* Ba-Cd-Bi compound BaCd₂Bi₂ (space group #164): ML-r2SCAN+rVV10 stiffness coefficient c12 27 GPa
* Y2IrCu2 (space group C2/m): ML-r2SCAN meta-GGA stiffness coefficient c12 80 GPa